Machine-learning estimates, not calculations

Compound & Functional & Remark & Work of separation W$_{sep}$ [J m⁻²] \\
\hline
hexagonal YB$_2$(10-10) on X$_1$-La$_2$SiO$_5$(10-1) & ML-predicted r²SCAN+rVV10 & this method failed a lab check: work of separation & 1.98 \\
Heusler Co$_2$MnSn(110) on tetragonal Ti$_4$O$_5$(101) & ML-predicted r²SCAN+rVV10 & - & 3.12 \\
hexagonal CdSe(10-10) on cubic BaS(100) & ML-predicted r²SCAN+rVV10 & - & 0.57 \\
cubic RuAl(100) on cubic RhSi(100) & ML-predicted r²SCAN+rVV10 & - & 4.73 \\
monoclinic MgV₂O₆ (101̄) covered by cubic Tl₂PtCl₆ (111) & ML-predicted r²SCAN+rVV10 & - & 0.27 \\
Ga(010) on Mo2C(101) (ζ-Fe2N structure) & ML-predicted r²SCAN+rVV10 & this method has passed no lab check, and failed one on pairs that react & 3.03 \\
Sc(0001) on a NiSi(210) substrate & ML-predicted r²SCAN+rVV10 & this method has passed no lab check, and failed one on pairs that react & 3.79 \\
orthorhombic Ni$_3$B(010) on cubic AuZn(100) & ML-predicted r²SCAN+rVV10 & - & 3.98 \\